Surrogate-model predictions

compound & symmetry & system & functional & result \\
\hline
Si & - & vacancy paired with a C interstitial (V_{Si}–C_{i}) & estimated HSE & pair binding energy (neutral defects, energy released on pairing) 3.23 eV \\
HfO2 (hafnium oxide) & #29 & substitutional Ta on the Hf site paired with substitutional W on the Hf site (Ta_{Hf}–W_{Hf}) & ML-HSE & pair binding energy (Fermi energy at mid-gap, energy released on pairing) 0.05 eV \\
rhombohedral AlLaO3 & #167 & substitutional B on the La site paired with a H interstitial (B_{La}–H_{i}) & ML-predicted HSE & pair binding energy (B_{La}^{0} + H_{i}^{-} → (B_{La}-H_{i})^{-}, energy released on pairing) 2.31 eV \\
4H-SiC & P63mc & Bi on Si's site next to O on C's site & ML-estimated HSE & pair binding energy (Bi_{Si}^{+} + O_{C}^{0} → (Bi_{Si}-O_{C})^{+}, energy released on pairing) 2.36 eV \\
wurtzite GaN & P63mc & Se on N's site next to interstitial Be & estimated HSE & pair binding energy (Se_{N}^{+} + Be_{i}^{2+} + 2 e⁻ → (Se_{N}-Be_{i})^{+}, energy released on pairing) -0.3 eV \\
cubic BAs & #216 & substitutional Li on the B site paired with a N interstitial (Li_{B}–N_{i}) & estimated HSE & pair binding energy (neutral defects, energy released on pairing) 1.44 eV \\
Ge & - & substitutional Se impurity paired with a substitutional Sn impurity (Se_{Ge}–Sn_{Ge}) & ML-estimated HSE & pair binding energy (Se_{Ge}^{2+} + Sn_{Ge}^{0} → (Se_{Ge}-Sn_{Ge})^{2+}, energy released on pairing) 0.19 eV \\
monoclinic Ga2O3 & - & substitutional K on the Ga site paired with substitutional W on the Ga site (K_{Ga}–W_{Ga}) & ML-HSE & pair binding energy (neutral defects, energy released on pairing) 4.66 eV \\
ZrSiO4 & I41/amd & B on Si's site next to Y on Zr's site & ML-estimated HSE & pair binding energy (Fermi energy at the valence band edge, energy released on pairing) 0.91 eV \\
monoclinic ZrO2 & P21/c & interstitial Mn next to interstitial N & ML-predicted HSE & pair binding energy (Mn_{i}^{-} + N_{i}^{2-} → (Mn_{i}-N_{i})^{3-}, energy released on pairing) 0.04 eV \\
InGaZnO4 & P2/m & Si on Zn's site next to Ti on In's site, an ordered alloy & surrogate HSE & pair binding energy (Fermi energy at mid-gap, energy released on pairing) -0.47 eV \\
ZnO (zinc oxide) & - & substitutional N on the O site paired with substitutional P on the Zn site (N_{O}–P_{Zn}) & ML-predicted HSE & pair binding energy (N_{O}^{-} + P_{Zn}^{+} → (N_{O}-P_{Zn})^{0}, energy released on pairing) 1.45 eV \\
alpha-Al2O3 & R-3c & As on O's site next to Hf on Al's site & ML-HSE & pair binding energy (As_{O}^{-} + Hf_{Al}^{0} → (As_{O}-Hf_{Al})^{-}, energy released on pairing) 0.67 eV \\
alpha-quartz GeO2 & #152 & substitutional Sr on the Ge site paired with a Ge monovacancy (Sr_{Ge}–V_{Ge}) & ML-HSE & pair binding energy (Sr_{Ge}^{-} + V_{Ge}^{0} → (Sr_{Ge}-V_{Ge})^{-}, energy released on pairing) 3.28 eV \\
ZnTe & F-43m & Ca on Zn's site next to N on Te's site & surrogate HSE & pair binding energy (neutral defects, energy released on pairing) 0.57 eV \\
zinc-blende ZnS & - & substitutional Cl on the S site paired with substitutional Li on the Zn site (Cl_{S}–Li_{Zn}) & surrogate HSE & pair binding energy (Cl_{S}^{+} + Li_{Zn}^{-} → (Cl_{S}-Li_{Zn})^{0}, energy released on pairing) 0.85 eV \\